Note: every value here is a machine-learned estimate of the named method's result; none was calculated or measured. Some random noise has been added.

Within ML-HSE06, the defect-defect binding energy for a single C interstitial and In on the Zr sublattice on neighbouring sites in ZrO2 (P21/c) (remark: all defects neutral) comes to about 1.8 eV.
For substitutional Se on the O site and H occupying one O site in adjacent positions in the BeO (P63mc) lattice, the pairing energy (isolated neutral defects minus neutral pair, positive if bound) expected from ML-HSE06 is 0.28 eV.
As for S occupying one O site with interstitial O as its nearest neighbour in ZnO, the neutral complex binding energy with ML-HSE06 comes out at about 0.4 eV.
With the ML-HSE06 functional, the neutral-pair binding energy (positive when the pair is more stable than its separate neutral parts) for a defect pair in Hf0.5Zr0.5O2 in hafnia's polar orthorhombic form, with Hf and Zr in alternate (001) planes with Y substituting for Zr next to the Au-on-Zr substitution works out to -0.01 eV.
ML-HSE06 puts the pair binding energy (energy of the isolated neutral defects minus that of the neutral pair) for Si occupying one S site and the O-on-S substitution in adjacent positions in the monolayer WS2 lattice at 0.2 eV.
As for CdTe (F-43m) with the Zn-on-Cd substitution sitting right next to Mg on the Cd sublattice, the binding energy (neutral pair relative to its separate neutral parts, positive if bound) with ML-HSE06 comes out at 0.8 eV.
For a pair of adjacent defects in 3C-SiC comprising an extra Pd atom between lattice sites and the Ca_Si substitutional defect, the neutral-state binding energy at the ML-HSE06 level of theory is 3.17 eV.
Density functional theory with ML-HSE06 puts the pair binding energy (energy of the isolated neutral defects minus that of the neutral pair) for the nearest-neighbour pair of the C interstitial and a single Sc interstitial in bulk 2H-WS2 at 0.6 eV.
Estimated neutral complex binding energy for the La monovacancy and the B_i defect side by side in rhombohedral LaAlO3 (ML-HSE06): 7.2 eV.
